Crystal & Space group & Theory & Result \\
\hline
cesium scandium fluoride (CsSc₃F₁₀) & P6₃mc & ML-DFT (r2SCAN) & lattice vibrational free energy at 298 K 14 meV per atom \\
Hf₃Zn₇Al₂ intermetallic & R3̄m & ML-DFT (r2SCAN) & CIELAB lightness 78.1 \\
Mg₆Cu₃IrPd₂ intermetallic & R3m & ML-DFT (r2SCAN) & universal anisotropy index A^U 2.48 \\
Sb₂SeF₄ & P4₂/mnm & ML-DFT (r2SCAN) & in-plane (ab) electron effective mass 0.57 m0 \\
GaAsSe & R3m & ML-r2SCAN + spin-orbit coupling & spin splitting ΔE_VB 2.18 meV \\
Ba2GaAs & Cm & ML-DFT (r2SCAN) & reflectance R(λ_dip) 32.2 % \\
Sc2CPo & P4/nmm & ML-r2SCAN+rVV10 & λ at the reflectance dip 560 nm \\
Sr4CoRe2O12 & R-3m & ML-DFT (r2SCAN) & bandgap calculated with spin–orbit coupling (SOC) 0.71 eV \\